Estimates, from a fitted model

For each compound: ML-estimated bandgap [eV]; ML-estimated optical dielectric constant; ML-estimated atomic volume [Å³/atom]; ML-estimated Debye temperature [K]; ML-estimated melting temperature [K]
HoSb0.1Nb0.9O4 (C2/c), 4.64 4.55 12.3 431 2056
Zn0.42Hg0.58Se, 0.70 8.9 26 180 1208
HgBrF, 2.97 4.14 21 136 599
Bi2SO4(TiO3)2 (C2/c), 3.25 4.80 13.0 354 1218
Sr0.0688Nb0.7912CoSb, 0.42 19.8 17.9 361 1611
KDy2AlS5, 2.92 5.2 23 277 1578
Ga3Sb2P, 1.08 12.6 25 314 1070
Ca1.97Sr0.03GeSb4S10, 1.80 7.8 24 234 969
LuS0.2Se0.8F, 3.04 4.68 19.5 262 1768
Li2SrGe, 0.83 11.9 22 321 1208
Cs0.92TiAg0.08PO5, 3.10 3.46 14.6 437 1386
CeV1.99P0.01BiO8 (I4_1/amd), 1.62 4.67 14.5 344 1628
Hg0.95Na0.05I (I4/mmm), 2.26 6.3 36 95.8 522
LiAsCu0.96Co0.04O4, 3.02 3.35 11.0 450 1145
LaMg9CrSb9, 0.49 12.4 27 234 1141
Ba2Al2O5, 5.45 3.13 15.4 389 1987